Surrogate-model predictions

estimated HSE06 predicts that the 1NN complex of a single Zn atom replacing Ge with the V_Ge defect in quartz-type GeO2 has a defect-pair binding energy for Zn_Ge(0) + v_Ge(0) → Zn_Ge–v_Ge(0) of 2.31 eV.

ML-estimated HSE06 gives the nearest-neighbour pair of the Co_i defect and interstitial Ni in diamond cubic Si in Fd-3m a binding energy in the neutral charge state of 0.18 eV.

estimated HSE06 gives Ca on the Cd site paired with W in place of one Cd atom in sphalerite-type CdTe a binding energy associated with Ca_Cd(0) + W_Cd(+1) → Ca_Cd–W_Cd(+1) of 0.1 eV.

ML-predicted HSE06 gives a nearest-neighbor pair of a N interstitial and Sn at a Cu site in cuprite Cu2O a binding energy of the complex formed via Sn_Cu(+1) + N_i(0) → Sn_Cu–N_i(+1) of 0.29 eV.

ML-estimated HSE06 predicts that a complex of the C-on-P substitution and the Ca_In substitutional defect at nearest-neighbour separation in cubic InP in F-43m (remark: shallow levels aren't counted) has a location of ε(+1/-1) above the valence band edge of 0.01 eV.

ML-HSE06 gives an iron interstitial next to an iron interstitial in wurtzite ZnO a reaction energy gain for Fe_i(+1) + Fe_i(+1) → Fe_i–Fe_i(+2) of -0.03 eV.

ML-predicted HSE06 predicts that the Lu_La substitutional defect with a single Fe interstitial as its nearest neighbour in hexagonal La2O3 in P-3m1 has a reaction energy gain for Lu_La(0) + Fe_i(+3) → Lu_La–Fe_i(+3) of 0.36 eV.

ML-predicted HSE06 gives vacancy-assisted F on Se sites (with V_Se) in charge state -1 in zinc-blende ZnSe an energy barrier for diffusion (excluding formation) of 2.3 eV.

estimated HSE06 predicts that substitutional beryllium on the indium sublattice next to a fluorine interstitial in In0.5Ga0.5As, with In and Ga in alternate (001) planes (the real alloy is mostly random) has a pair binding energy for a Fermi level at mid-gap of 0.35 eV.

ML-estimated HSE06 gives Ga at a Si site next to a Pt atom occupying a Si site in 4H-SiC a stabilization energy of the pair in Ga_Si(-1) + Pt_Si(-1) → Ga_Si–Pt_Si(-2) of -0.38 eV.

ML-HSE06 gives a complex of S substituting for O and a F_i interstitial in bixbyite In2O3 (remark: shallow levels aren't counted) a +5/+3 charge-state transition energy above the VBM of 1.01 eV.

surrogate HSE06 gives P interstitial with charge +1 in bulk 2H-WS2 a hopping barrier for long-range diffusion of 1.02 eV.

ML-estimated DFT (r2SCAN) gives vanadium migration by the vacancy mechanism in Nb in Im-3m (bcc, on Nb's site, paired with a vacancy of Nb) a migration barrier of 1.05 eV.

estimated HSE06 predicts that Fe on Al's site next to interstitial H in wurtzite AlN has a binding energy, neutral complex from neutral partners of 2.35 eV.

ML-HSE06 predicts that the 1NN complex of one Si atom in place of a host Ti atom with a single C atom replacing O in rutile TiO2 in P42/mnm has a binding energy (positive if they attract) (C_O(+2) + Si_Ti(0) → C_O–Si_Ti(+2)) of 1.05 eV.

surrogate HSE06 gives one Fe atom in place of a host Al atom adjacent to one H atom in an interstitial position in α-Al2O3 a complex binding energy for total charge +2 of -0.21 eV.

ML-HSE06 predicts that N migration by the interstitial mechanism in Y3Al5O12 in Ia-3d (garnet, charge -3) has a kinetic barrier to long-range diffusion of 1.46 eV.

ML-predicted HSE06 gives one Fe atom in an interstitial position and the V_Zr defect side by side in monoclinic ZrO2 in P21/c a neutral-state association energy of 6.13 eV.

surrogate HSE06 predicts that Ga substituting for Si paired with an extra, interstitial O atom in β-Si3N4 has a fixed-charge binding energy for Ga_Si(-1) + O_i(-2) → Ga_Si–O_i(-3) of -0.96 eV.

ML-predicted HSE06 predicts that a complex of S substituting for F and a Ca vacancy in fluorite CaF2 (remark: shallow levels aren't counted) has an energy of the +4/+3 transition above the valence band top of 0.74 eV.

surrogate HSE06 gives a single Ga atom replacing Mg and an extra Cr atom between lattice sites side by side in MgO in Fm-3m an energy lowering upon pairing, Ga_Mg(-1) + Cr_i(0) → Ga_Mg–Cr_i(-1) of 0.93 eV.

surrogate HSE06 predicts that a Li atom occupying a Sc site paired with S substituting for O in cubic Sc2O3 in Ia-3 (remark: shallow levels aren't counted) has a ε(0/-2) above the valence band maximum of 2.76 eV.

ML-HSE06 predicts that a nearest-neighbor pair of interstitial C and Li on the Y site in bixbyite Y2O3 (remark: shallow levels aren't counted) has a -1/-2 transition level relative to the CBM (downward) of 1.9 eV.

estimated HSE06 gives a nearest-neighbor pair of a Be atom occupying a Si site and B substituting for Si in α-quartz SiO2 a charge-conserving binding energy for B_Si(-1) + Be_Si(-2) → B_Si–Be_Si(-3) of -2.03 eV.

estimated HSE06 gives Li at an interstitial site paired with Na on the Hf sublattice at nearest-neighbour distance in monoclinic HfO2 an energy released by the reaction Na_Hf(-3) + Li_i(+1) → Na_Hf–Li_i(-2) of 1.47 eV.

surrogate HSE06 predicts that Hf on the Ga sublattice immediately neighbouring one N atom in an interstitial position in β-Ga2O3 (remark: shallow levels aren't counted) has a transition level above valence band (+2/+1) of 1.82 eV.

ML-estimated r2SCAN gives Mo_i^+3 in zinc-blende BAs a long-range migration barrier of 2.36 eV.

surrogate HSE06 gives Mg on Zr's site next to a vacancy of O in zircon, ZrSiO4 (remark: shallow levels aren't counted) a transition level above valence band (+2/0) of 0.56 eV.

ML-predicted HSE06 predicts that the Mo_S substitutional defect next to interstitial H in bulk 2H-MoS2 (remark: shallow levels aren't counted) has a transition level above valence band (+1/0) of 0.73 eV.

estimated r2SCAN predicts that I on the O site paired with a O vacancy in the +3 charge state in BeO (wurtzite) has a diffusion barrier of 3.52 eV.

estimated HSE06 predicts that a complex of a single Ta atom replacing Hf and the W-on-Hf substitution at nearest-neighbour separation in HfZrO4 in Pc (an ordered alloy) has a pair binding energy (Ta_Hf(+1) + W_Hf(+1) → Ta_Hf–W_Hf(+2)) of 0.05 eV.

estimated r2SCAN predicts that Ni migration by the interstitial mechanism in GaP in F-43m (zinc-blende, charge +2) has an activation energy for migration of 0.85 eV.